Machine-learning estimates for real and hypothetical materials (not simulated directly).

ML-r²SCAN shifted to the HSE06 gap run on Ca2EuV2O8 (R3) finished: ideal solar cell efficiency η (thickness L = 0.5 μm, direct absorption) = 26 %
ML-r²SCAN+rVV10 run on film of hexagonal Ta3AlC2(0001) on orthorhombic Sb2S3(100) finished: minimum distance across the interface d_min = 2.4 Å
ML-DFT (r2SCAN) run on Am2Mg3Be3Fe3Ir9 (Pmmm) finished: K/G = 2.0
ML-r²SCAN+U and HSE06 run on RbK6Mo3O13 (P-1) finished: second-order elastic constant C11 = 45 GPa
ML-DFT (r2SCAN) run on NpCuPIr3O9 (P4/nmm) finished: largest principal plasma frequency = 1.4 eV
ML-r²SCAN+U run on CrInCuBi2F18 (P-1), at 300 K finished: anharmonic phonon linewidth as a percentage of phonon frequency (weighted by heat capacity) = 5.5
ML-DFT (r2SCAN) run on Sc2PtCuAl4 (Amm2) finished: R_min at the reflectivity dip = 47 %
ML-DFT (r2SCAN) run on Zn4Ni3Ge4Bi4 (Pmm2) finished: minimum principal-axis bare plasma energy ħω_p,min = 3.2 eV